Machine-learning estimates, not calculations

ML-r2SCAN+rVV10 run on Be(0001) on Hf-ended HfB2(0001) (aluminium diboride structure) (remark: this method has passed no lab check, and failed one on pairs that react) finished: reversible work per unit area to separate the interface into two free surfaces = 4.16 J m-2
ML-r2SCAN+rVV10 run on R3̄c Fe₂O₃(0001) on a Pnna BiTaO₄(010) substrate finished: work per unit area to separate the interface into two free surfaces = 1.13 J m-2